Machine-learning estimates, not calculations

C2/m Ni3Sn4(100)/Pmmn Cu3Al(001)
functional: ML-estimated r2SCAN+rVV10
work per unit area to separate the interface into two free surfaces: 2.81 J m⁻²

Fm-3m LaMg3(111) on R-3 CaSnF6(01-12)
functional: ML-estimated r2SCAN+rVV10
remark: this method failed a lab check: work of separation
work per unit area to separate the interface into two free surfaces: 3.3 J m⁻²

P42/mnm TaO2(100)/Im-3m Li(100)
functional: ML-estimated r2SCAN+rVV10
work per unit area to separate the interface into two free surfaces: 1.21 J m⁻²

P63/mmc Hf(0001)/P63/mmc Ti(10-10)
functional: ML-estimated r2SCAN+rVV10
work per unit area to separate the interface into two free surfaces: 4.03 J m⁻²

I41md TaP(101)/P63/mmc NiSb(10-10)
functional: ML-estimated r2SCAN+rVV10
work per unit area to separate the interface into two free surfaces: 1.58 J m⁻²

Pm-3m TiTc(100)/P21/m MoTe2(001)
functional: ML-estimated r2SCAN+rVV10
work per unit area to separate the interface into two free surfaces: 2.09 J m⁻²

Pnma IrSi(101) on Fm-3m ThN(100)
functional: ML-estimated r2SCAN+rVV10
work per unit area to separate the interface into two free surfaces: 2.63 J m⁻²

Pnnm PtGe2(101)/Fm-3m RbF(100)
functional: ML-estimated r2SCAN+rVV10
remark: this method failed a lab check: work of separation
work per unit area to separate the interface into two free surfaces: 0.45 J m⁻²

Sb(0001) on TiB(101) (FeB structure)
functional: ML-estimated r2SCAN+rVV10
remark: this method has passed no lab check, and failed one on pairs that react
reversible work per unit area to separate the interface into two free surfaces: 1.46 J m⁻²

Ni(111)/CuAl2-type Ni2B(112) interface
functional: ML-estimated r2SCAN+rVV10
remark: this method has passed no lab check, and failed one on pairs that react
reversible work per unit area to separate the interface into two free surfaces: 4.22 J m⁻²

Fm-3m Rh2P(110) on P63/mmc LiO(11-20)
functional: ML-estimated r2SCAN+rVV10
remark: this method failed a lab check: work of separation
work per unit area to separate the interface into two free surfaces: 2.02 J m⁻²

I4/mcm Mo5Si3(100)/I4/mmm Ca4Bi2O(001)
functional: ML-estimated r2SCAN+rVV10
remark: this method failed a lab check: work of separation
work per unit area to separate the interface into two free surfaces: 1.51 J m⁻²